Estimates, from a fitted model

# ML-estimated C44 [gigapascals]; ML-estimated shear modulus G [GPa]; ML-estimated atomic volume Ω [Å³]; ML-estimated formation enthalpy [eV per atom]
DyCo2O2C: 50, 71, 11.4, -1.5
cubic YSb0.08P0.92 (No. 225): 49, 59, 23, -1.8
TmMn4VTe6O20: 31, 29, 14.5, -1.8
EuMn4Si8: 100, 100, 14.1, -0.38
ordered Si0.4Sn0.6O2: 100, 110, 10.8, -2.4
RbLiSeO4: 14, 14, 16.6, -1.7
Nd2MnO4: 60, 61, 13.9, -3.3
GdCl3O12: 13, 16, 13.4, -0.71
Fe3Sb2ZnO9: 72, 68, 11.1, -1.7
Ta3.5Ge0.5: 90, 90, 17.7, -0.16
Co2.6Al0.4O4: 90, 80, 9.2, -1.6
Cs2Br6Se: 9, 7.1, 34, -1.1
GaSi2Ni: 76, 63, 14.2, -0.28
MnICu2: 20, 18, 20, -0.18
rhombohedral Sr0.0005Ca0.0095Mg0.01Mn0.98CO3 (No. 167): 44, 48, 10.3, -1.9
Lu5MnBi3: 32, 34, 26, -0.68
TiN1.67Nb0.3: 150, 160, 9.9, -1.5
AsF3: 7.3, 7.0, 16.5, -2.2
ScTa2BrO6: 35, 49, 14.9, -3.1
Ta0.92As0.8Ga0.2: 80, 90, 17.2, -0.52
Rb6CoOs3F21: 13, 12, 16.2, -2.5